Machine-learning estimates, not calculations

Q: What does ML-predicted DFT-HSE06 give for migration of the Fe<sub>Si</sub>–V<sub>Si</sub> pair in 3C-carborundum (2+ charge state)?
A: The migration barrier is 6.51 eV.